Predictions of a model fitted to DFT for real and hypothetical materials:

[ML-r2SCAN+rVV10] ordered Cs2LiAl0.5In0.5As2 (Cmc21, No. 36), temperature: 300: isotopically pure average lattice thermal conductivity at 300 K (r2SCAN, BTE) = 0.97 W/mK